Tl(0001) on Ta-ended Ta2B(001) (CuAl2 structure)
functional: ML-r²SCAN+rVV10
remark: this method failed a lab check
work of interfacial separation per unit area: 2.24 J/m^2

YCo4In6 (I-42m), (110) surface
functional: ML-r2SCAN meta-GGA
E_vac − EF: 3.97 eV

SnLaAuTeS₂ (No. 146)
functional: ML-r²SCAN+rVV10
hole effective mass mp*: 0.91 m0

CdSe(0001) contacted by Mg₂Er
functional: ML-r2SCAN meta-GGA
specific interfacial energy: -1.66 J/m^2

NpSe₂Br₂ (No. 12)
functional: ML-r²SCAN+rVV10
hole effective mass mp*: 5.7 m0

lanthanum zirconium sulfide LaZr₄S₈ (No. 166), (0001) slab
functional: ML-r2SCAN meta-GGA
E_vac − EF: 2.36 eV

cubic Ar(111)/CaSe₂(001) [I4/mcm] heterojunction, lattice match 3
functional: ML-r²SCAN+rVV10 with HSE06 band edges
valence band step from the substrate to the film: -5.60 eV

cesium lead germanide Cs₂PbGe (No. 122)
functional: ML-r²SCAN+rVV10
isotope-pure κph at T = 300 K, averaged over directions (BTE, r2SCAN): 0.254 W/m·K

Ca₂YFe₂AlO₇ (No. 46)
functional: ML-HSE06 hybrid DFT
clamped-ion dielectric permittivity ε(∞): 3.79

zinc iridium silicide ZnIr₄Si₄ (No. 139)
functional: ML-r²SCAN, quasi-harmonic to first order
r2SCAN-calculated average linear thermal expansivity at T = 300 K: 8.1 10⁻⁶/K

bismuth zinc oxide Bi₂ZnO₄ (No. 1)
functional: ML-HSE06 with spin-orbit coupling where it matters, over all directions
average electron effective mass: 0.76 m0

barium lanthanum oxide BaLa₇O₉ (No. 123)
functional: ML-r2SCAN meta-GGA
average linear thermal expansion coefficient at 300 K: 10.1 10⁻⁶/K

CdCo deposited on a-ZrO₂
functional: ML-r2SCAN meta-GGA
remark: a learned potential made the glass; this method failed a lab check
eWF: 3.87 eV

PHF4 (Pbcm)
functional: ML-r2SCAN meta-GGA
remark: without LO-TO splitting
ω_max(Γ): 2228 cm^-1

strontium lead oxide SrPb₂O₃ (No. 15), (111) slab, from the bulk band edges
functional: ML-HSE06 hybrid DFT
VBM depth below vacuum: 4.75 eV

copper magnesium oxide Cu₂Mg₂O₃ (No. 16)
functional: ML-r2SCAN meta-GGA
ΔHf: -1.84 eV per atom